A fitted model's guesses (not first-principles results):

ML-r²SCAN with HSE06 band edges gives Ni on 4H-SiC(0001) (remark: this method failed a lab check) a Schottky barrier to the conduction band of 1.68 eV.
ML-r²SCAN predicts that the CaCd2Ni3(10-10) surface (P6_3/mmc, No. 194) has a vacuum work function of 3.43 eV.
ML-r²SCAN gives CrN18O6Zr15 (R3, No. 146) (remark: without LO-TO splitting) a highest Γ-point phonon frequency of 781 cm⁻¹.
ML-r²SCAN+rVV10 predicts that a TiN(001) coating on SrO-terminated SrTiO3(001) (cubic perovskite structure) (remark: this method failed a lab check) has a work of separation of 0.78 J/m².
an ML model of a dielectric-dependent hybrid+SOC gives KTaO3/BaHf0.75Ti0.25O3 on Ba0.5Sr0.5Hf0.25Sn0.75O3(001) (remark: this method failed a lab check) a valence band offset E_v(KTaO3) − E_v(BaHf0.75Ti0.25O3) of 0.18 eV.
ML-r²SCAN+rVV10 predicts that the PaSe4Y(010) surface (C2/m, No. 12) has a valence band maximum below the vacuum level of 5.83 eV.
ML-HSE06+SOC predicts that Al0.125Ga0.875As/In0.0625Al0.875Ga0.0625As (substrate: Ge(110)) (remark: this method failed a lab check) has a conduction band offset E_c(In0.0625Al0.875Ga0.0625As) − E_c(Al0.125Ga0.875As) of 0.05 eV.
ML-r²SCAN+rVV10 with HSE06 band edges predicts that a Rh(001) coating on La-terminated La2SiO5(010) (X1 oxyorthosilicate structure) has a Schottky barrier to the conduction band of 2.87 eV.
ML-r²SCAN gives Rh2Se4Sr (R-3m, No. 166) an average electron effective mass of 0.45 mₑ.
ML-r²SCAN predicts that the ZrMo/amorphous HfO2 interface (remark: a learned potential made the glass; this method failed a lab check) has an effective work function (EWF) of 3.55 eV.
ML-r²SCAN with HSE06 band edges predicts that Mg2Y on 4H-SiC(0001) (remark: this method failed a lab check) has a Schottky barrier to the conduction band of 1.19 eV.
ML-r²SCAN+U predicts that MnO9Pu2Ra3 (P-3m1, No. 164) has a valence-band hole effective mass of 5.0 mₑ.
an ML model of the study of adsorption in HSE06+D4 (starting from r²SCAN's structures) predicts that the NbPt(001) surface (P4/mmm, No. 123) has an adsorption energy E_ads of CO calculated using HSE06 with the D4 dispersion correction of -2.10 eV.
ML-r²SCAN predicts that GaIrPdZn (F-43m, No. 216) has a predicted band gap E_g of 0.00 eV.
ML-r²SCAN+rVV10 gives ZrSi2(001) [Cmcm] grown on Na(110) [Im-3m] (remark: this method failed a lab check) a work of separation of 1.14 J/m².
ML-r²SCAN predicts that a neutral vacancy on the copper sublattice in CuNiS2 (P2_1/m, No. 11) (in the copper-rich limit) has an energy of formation of 0.91 eV.
ML-r²SCAN+rVV10 gives the Cl4Sc3Ti(120) surface (I4/m, No. 87) a specific surface energy of 0.33 J/m².
ML-r²SCAN with hybrid band edges gives the GaN–amorphous Zr0.8B0.2O1.38N0.35 interface (remark: a learned potential made the glass; this method failed a lab check) a conduction-band offset ΔE_c (barrier for electrons) of 1.12 eV.
ML-r²SCAN+rVV10 gives BiNa5S4 (Pmmn, No. 59) a mean κ_lat at 300 K with no phonon–isotope scattering (r2SCAN phonon BTE) of 1.28 W/m-K.
ML-r²SCAN predicts that N12Y (Fm-3m, No. 225) has an intrinsic resistivity at 300 K of 57 μΩ·cm.
ML-r²SCAN with HSE06 band edges gives the diamond(110)–Lu3Si5 interface (remark: this method failed a lab check) a Schottky barrier to the conduction band of 4.30 eV.
ML-r²SCAN predicts that a dilute Co impurity in Rh has a heat of solution with respect to the pure elemental solute of 0.16 eV.
ML-r²SCAN gives the Al10Ge3S2Zr5(0001) surface (R-3m, No. 166) a vacuum work function of 4.65 eV.
ML-HSE06+SOC predicts that Al0.4375Ga0.5625As/Ge (substrate: GaAs(001)) (remark: this method failed a lab check) has a valence band offset E_v(Al0.4375Ga0.5625As) − E_v(Ge) of -0.86 eV.
ML-r²SCAN gives Sr4Al2B3P3Pd14 (I-4m2) an ω_p of 2.93 eV.
ML-r²SCAN with HSE06 band edges gives a niobium-on-molybdenum substitution in ClErMoO4 (C2/m, No. 12) (Δμ at the growth limit of lowest defect ΔH_f) (remark: further charges may be stable) a formation energy ΔE_f with the Fermi level at the center of the bandgap of 2.43 eV.
ML-r²SCAN gives Ir3La3Si7 (Amm2, No. 38) an ω_p of 3.48 eV.
ML-HSE06+SOC gives GaSb/Hg0.1875Cd0.8125Se on Al0.125Ga0.875Sb(001) (remark: this method failed a lab check) a conduction band offset E_c(Hg0.1875Cd0.8125Se) − E_c(GaSb) of -0.79 eV.
ML-HSE predicts that Mg3STe2 (Imm2, No. 44) has a predicted band gap E_g of 3.09 eV.
ML-GGA-PBEsol predicts that the (201) surface of KPtGa6 (P4/mmm) has a specific surface energy of 0.81 J/m².
ML-r²SCAN+rVV10 predicts that amorphous Hf48H46N6 at 1.806 g/cm³ (remark: a learned potential made the glass) has a per-atom formation energy of -0.64 eV/atom.
ML-r²SCAN gives the Bi2GaRh(10-13) surface (P-3m1, No. 164) a vacuum work function of 4.18 eV.